Estimates, from a fitted model

For each compound: ML-estimated formation enthalpy [eV/atom]; ML-estimated room-temperature thermal conductivity [W/(m K)]
SbTeCl9 -0.73, 0.70
Na2ZrO3 (sodium zirconium oxide) -2.88, 4.18
K5Al3F14 (potassium aluminum fluoride) -3.60, 2.70
Sc3As4 -1.15, 7.2
TmRu2 intermetallic -0.34, 14.1
DyRhO3 -2.50, 4.45
CeScRuO5 (cerium scandium ruthenium oxide) -2.91, 3.59
CaY2AuO5 -2.96, 2.59
MnSi2O6 -2.66, 8.7
Ti2LiBa2PF18 -3.52, 1.21
LuMn5 intermetallic (F-43m) -0.11, 5.6
Sb8Cl9 -0.60, 1.09
Li2Ce intermetallic 0.01, 12.5
Li2CeNaBr6 (lithium cerium sodium bromide) (Fm-3m) -1.98, 0.71
VNCl8O -0.67, 0.92
Rb4SnBr6 (rubidium tin bromide) (R-3c) -1.67, 0.379
Zn0.9Fe0.1S -0.97, 4.79
Ag2Hg7Bi6P4 (silver mercury bismuth phosphide) -0.01, 4.54
Ga6O (gallium oxide) -0.45, 3.29
V4Te3 (vanadium telluride) (R-3m) -0.46, 3.82
Cd2N6 (cadmium nitride) 0.53, 2.96
V5N6 -1.07, 14.7
Ca3Nb2Si (calcium niobium silicide) -0.25, 7.0
Rb3PrBr6 -2.12, 0.59
K2Ti4O9 (potassium titanium oxide) -3.10, 2.81
ordered CdBr0.5Cl2.5 -1.10, 0.84
Tb2Ir5O13 (terbium iridium oxide) -1.62, 7.8
Fe2RuO5 (iron ruthenium oxide) -1.51, 8.3
VCu2 intermetallic 0.06, 29.2
Rb2CsPdCl5 -1.75, 0.70
RuSe3 (ruthenium selenide) -0.46, 4.51
PdCl3 (palladium chloride) -0.55, 2.96